Q: What does ML-r²SCAN give for PtSi3 on amorphous ZrO2 (remark: a learned potential made the glass)?
A: The W_sep (unrelaxed) is 2.27 J m-2.

Q: What does ML-r²SCAN give for crystalline BaNbN2 on amorphous HfO2 (remark: a learned potential made the glass)?
A: The W_sep (unrelaxed) is 2.21 J m-2.

Task: estimate the ML-r²SCAN result for ZnSi on amorphous HfSiO4 (remark: a learned potential made the glass).
Answer: W_sep (unrelaxed) 0.83 J m-2

Task: estimate the ML-r²SCAN result for a FeMo/amorphous Al2O3 stack (remark: a learned potential made the glass).
Answer: W_sep (unrelaxed) 2.32 J m-2